The numbers that follow are not calculations or measurements: all are machine-learned estimates of what the specified method would give. Some random noise has been added.

For the pair binding energy (energy of the isolated neutral defects minus that of the neutral pair) for zinc-blende GaP containing a single Se atom replacing P and substitutional C on the P site as nearest neighbours, the estimated HSE06 value is 1.8 eV.
Modelling a single Zn interstitial in the first coordination shell of Pt occupying one Si site in α-quartz SiO2 with estimated HSE06, one finds that the pair stabilization energy (energy saved by combining two neutral defects into a neutral complex) is about 6.8 eV.
For substitutional Zn on the Sn site paired with the Sc interstitial at nearest-neighbour distance in SnO2 (remark: all defects neutral), estimated HSE06 gives the pair binding energy as 5.78 eV.
Applied to the first-neighbour pair formed by a single Se atom replacing As and one Ag atom in place of a host Ga atom in GaAs, estimated HSE06 gives the pair binding energy (neutral charge states, negative if unbound) as about 1.7 eV.
Density functional theory with estimated HSE06 puts the complex binding energy (sum of the two neutral formation energies minus that of the neutral pair) for the 1NN complex of a single Se atom replacing S with the Ga_Mo substitutional defect in MoS2 (P63/mmc) at 0.11 eV.
Density functional theory with estimated HSE06 puts the pair binding energy (neutral charge states, negative if unbound) for substitutional Sb on the O site and the Bi_O substitutional defect on neighbouring sites in wurtzite ZnO at 1.19 eV.
Result for a complex of the S_O substitutional defect and Ga on the Si sublattice at nearest-neighbour separation in α-quartz SiO2, estimated HSE06 level, association energy (energy released on pairing, with all species neutral): 1.7 eV.
Evaluating the binding energy (drop in energy from two distant neutral defects to one neutral pair) for the 1NN complex of an extra Ru atom on the monolayer with Cu substituting for W in monolayer WS2 with estimated HSE06 gives 4.3 eV.
With the estimated HSE06 functional, the neutral complex binding energy for the Nb interstitial immediately neighbouring the Cu_i defect in zinc-blende ZnTe works out to 0.88 eV.
We consider a pair of adjacent defects in quartz-type GeO2 comprising Au at a site normally held by Ge and a single Cu interstitial, for which the estimated HSE06 pair binding energy (neutral charge states, negative if unbound) is 3.83 eV.
Turning to an extra O atom between lattice sites directly beside the Nb_i defect in monoclinic ZrO2, the estimated HSE06 neutral-state binding energy amounts to about 5.2 eV.
For Ni at an interstitial site paired with a single W interstitial at nearest-neighbour distance in LaAlO3 (R-3c), the binding energy (energy released when two neutral defects form a neutral pair) expected from estimated HSE06 is 0.80 eV.
For O at an interstitial site and an extra vanadium atom between lattice sites on neighbouring sites in orthorhombic Si2N2O, we find the estimated HSE06 binding energy (neutral pair relative to its separate neutral parts, positive if bound) to be 5.4 eV.
The estimated HSE06 number for the binding energy (separated minus paired, all defects neutral) of the nearest-neighbour pair of one Al atom in an interstitial position and an interstitial Cl atom in LaAlO3 (R-3c) is 4.33 eV.
System: a defect pair in β-Ga2O3 with the Sn_Ga substitutional defect next to Nb at a site normally held by Ga (remark: all defects neutral); functional: estimated HSE06; defect-pair binding energy: -0.02 eV.
Modelling substitutional Mn on the Ga site and Sr on the Ga sublattice side by side in zinc-blende GaP with estimated HSE06, one finds that the pair binding energy (neutral charge states, negative if unbound) is 1.05 eV.
Question: For a defect pair in zinc-blende GaSb with Li at an interstitial site next to the Ga vacancy, what is the neutral-state binding energy in estimated HSE06? Answer: about 1.9 eV.
